Formula, Space group, Theory, Result
Sr3Al4Zn2Ag4Au, "Pm, no. 6", ML-r²SCAN, plasma frequency 4.3 eV
CoV4S8, I4/mcm, ML-r²SCAN, plasma frequency 1.1 eV
Mg3CoC, "Cmcm, no. 63", ML-r²SCAN, plasma frequency 3.2 eV
Zr7SiGe6Rh7, "P2_1/c, no. 14", ML-r²SCAN, plasma frequency 2.2 eV
Zr2Ni2Sn, "Immm, no. 71", "ML-r²SCAN, from the Fermi surface", average unscreened plasma frequency 3.8 eV
O7Ga, I4/mmm, ML-r²SCAN, plasma frequency 1.2 eV
LaIr2CuY2, Cmmm, ML-r²SCAN, plasma frequency 3.6 eV
CaCuAgSn2, "I-4m2, no. 119", ML-r²SCAN, plasma frequency 5.6 eV
Th2Ni2Hg, "P4/mbm, no. 127", ML-r²SCAN, plasma frequency 3.7 eV
Nb2CoSi2, "Immm, no. 71", ML-r²SCAN, plasma frequency 3.3 eV
Ti3V3Ir2, "Pmm2, no. 25", ML-r²SCAN, plasma frequency 3.1 eV
ZrTiSnC, "P6_3mc, no. 186", ML-r²SCAN, plasma frequency 4.6 eV
Sc2AlGa2Pd4, "Cmce, no. 64", ML-r²SCAN, plasma frequency 3.8 eV
V4MoSn, P4/mmm, ML-r²SCAN, plasma frequency 2.7 eV
ordered Ge0.75Si0.25Te, "P-31m, no. 162", ML-r²SCAN+rVV10, plasma frequency 1.1 eV
BaTi3Mn2V6, "Pmmm, no. 47", ML-r²SCAN, plasma frequency 2.5 eV